Crystal & Method & Remark & Estimated optical band gap (Tauc) [eV] \\
\hline
non-crystalline La₀.₆₃Zr₀.₃Si₀.₀₇O₁.₆₉ & ML-r²SCAN with HSE06's shift & a learned potential made the glass; this method failed a lab check & 5.24 \\
non-crystalline Se₀.₅₇Sb₀.₂₉Sn₀.₁₄ & ML-r²SCAN with HSE06's shift & a learned potential made the glass; this method failed a lab check & 1.11 \\
non-crystalline silicon tantalum oxynitride (Si₀.₉₄Ta₀.₀₆O₀.₃₃₇N₁.₁₂₉) & ML-r²SCAN with HSE06's shift & a learned potential made the glass; this method failed a lab check & 3.83 \\
amorphous Ge30Ga16S49Te5 & ML-r²SCAN with HSE06's shift & a learned potential made the glass; this method failed a lab check & 1.29 \\